At the ML-r2SCAN+rVV10 level, amorphous Al73Co27 oxynitride with 15% N (remark: a learned potential made the glass) shows an elastic modulus of 155 GPa.